ML-r2SCAN gives Ba3RuSi4 (space group P-62c) a modulus of rigidity of 22.9 GPa. ML-r²SCAN with HSE06 band edges predicts that an oxygen self-interstitial (Oᵢ) in SrSmGaO₄ (space group Pna2₁, orthorhombic) (remark: further charges may be stable; 4f levels left out) has an ε(-1/0) − Ev of 2.36 eV. ML-r²SCAN and r²SCAN+rVV10 gives ordered In₀.₅Ga₀.₅Te (space group C2/c, monoclinic) an optical permittivity ε_opt of 12.0. ML-r²SCAN+U gives the (130) Ca₂PdO₄ surface (space group Pbam, orthorhombic) (from the bulk band edges) an ionization potential (IP) of 4.72 eV. ML-r²SCAN+rVV10 with HSE06 band edges predicts that Fm-3m Th(100) on I41/a CaMoO4(101) (remark: this method failed a lab check) has an n-type barrier height of 0.33 eV. ML-HSE06 predicts that amorphous Si15Sb9S76 (remark: a learned potential made the glass) has an estimated electronic band gap ignoring tail states of 2.84 eV. ML-r²SCAN+rVV10 predicts that Mn₈V₃CrP₄₈ (space group Pm, monoclinic) has a B0 of 119 GPa. an ML model of the study of adsorption in HSE06+D4 (starting from r²SCAN's structures) gives the (100) surface of Mo3TaC4 (space group Pm-3m) an adsorption energy ΔE_H calculated with HSE06+D4 of -0.23 eV. ML-HSE06 gives tin on the oxygen site (Sn_O) in MgZrSnO₄ (space group Pc, monoclinic) (remark: further charges may be stable) an ε(-1/0) − Ev of 1.70 eV. ML-HSE06 predicts that KLi₃P₄Se₉S₃ (space group P2/m, monoclinic) has an optical permittivity ε_opt of 4.70. ML-r2SCAN predicts that CaSi on AlGaAs2(001) has an energy per unit interface area of -0.49 J/m^2. ML-r²SCAN with HSE06 band edges gives a lithium substitutional on zinc (Li_Zn) in ZnZrN₂ (space group P3m1, trigonal) (remark: further charges may be stable) an ε(-1/0) − Ev of 0.00 eV. ML-r2SCAN predicts that Ca₃MgV₄O₁₄ (space group C2/m, monoclinic) has an optical dielectric constant calculated with r2SCAN of 3.59. ML-r2SCAN predicts that Ta₄Nb₃Mo (space group P4/mmm, tetragonal) has a plasma energy of 7.62 eV. ML-r²SCAN with HSE06 band edges gives the RuAl/3C-SiC(001) contact (remark: this method failed a lab check) an n-type barrier height of 0.69 eV. ML-r2SCAN predicts that the (010) SrGaGe₅O₂N₇ surface (space group P1, triclinic) has a specific surface energy of 1.51 J/m^2.